Surrogate-model predictions

surrogate r2SCAN+rVV10 run on ErMg(111) deposited on Cu3Al(100) finished: work of separation W_sep = 2.74 J/m^2